These notes report only estimates from a machine-learned model of what the named methods would give, not calculations or measurements. Some random noise has been added.

The predicted association energy (neutral defects, > 0 is attractive) for Sb at a substitutional site next to Re at a substitutional site in Ge, using ML-estimated HSE06 hybrid DFT, is 1.1 eV.
Property: best-site segregation energy (interface minus semiconductor interior); system: a single Sn atom replacing Si at the interface between ZrB12 and Si(110) (remark: an idealized interface); ML-estimated r2SCAN meta-GGA value: 0.2 eV.
We consider the platinum–calcium complex (Ptᵢ–Ca_Zn) in zinc blende ZnTe, for which the ML-estimated HSE06 hybrid DFT pair binding energy for neutral pair from neutral constituents (energy released on pairing) is about 0.4 eV.
The entry for the Auᵢ–Naᵢ pair in 2H-tungsten(IV) sulfide (No. 194) records the ML-estimated HSE06 hybrid DFT binding energy (neutral defects, energy released on pairing) as about 0.8 eV.
For In(101)/TaN-ended Ta2N(-12-11) (ε-Fe2N type) with 2.9e14 H atoms per square centimetre between film and substrate (remark: not checked against measurements), ML-estimated r2SCAN meta-GGA gives the work of separation after relaxation as 1.9 J m-2.
Within ML-estimated r2SCAN meta-GGA, the interfacial segregation energy for a substitutional C atom placed at the ScGa2-on-Si(001) interface (remark: an idealized interface) comes to -1.1 eV.
Within the ML-estimated HSE06 hybrid DFT approximation, the binding energy E$_b$ for neutral pair from neutral constituents (isolated defects minus complex) for the complex formed by Ge-site Ca and Si-site Pd in zincblende SiGe (ordered arrangement of the alloy atoms) takes the value 1.9 eV.
For the segregation energy (best interface site versus semiconductor bulk, negative values favour pile-up) of an extra H atom between lattice sites at an interface site in the HfZn2/Si(001) stack (remark: an idealized interface), ML-estimated r2SCAN meta-GGA yields about -0.8 eV.
What does ML-estimated HSE06 hybrid DFT give for the E_bind (neutral defects, energy released on pairing) of a nearest-neighbor Hf(i)–S(O) pair in quartz-type GeO2? -0.5 eV.
Entry for the PtGe2 (CaCl2 type)/Si(001) interface with the Ge-on-Si substitution (remark: an idealized interface): ML-estimated r2SCAN meta-GGA segregation energy per atom (most stable interface position minus a position inside the semiconductor) = -0.06 eV.
The ML-estimated HSE06 hybrid DFT binding energy (positive if they attract) (between neutral defects) for the N_i-N_i complex in θ-aluminum oxide is 3.47 eV.
If ML-estimated r2SCAN meta-GGA is used for interstitial C at the a-SiO2/Si(001) interface (remark: an idealized interface; a learned potential made the glass), the resulting bulk-to-interface transfer energy (dopant energy at the best interface site minus that in the semiconductor) is -1.32 eV.
With exchange and correlation described by ML-estimated HSE06 hybrid DFT, the total association energy (energy released when the vacancy and all dopants come together, all species neutral) for the vacancy-dopant cluster SbC2V in diamond-cubic Ge (Fd-3m) is 1.9 eV.
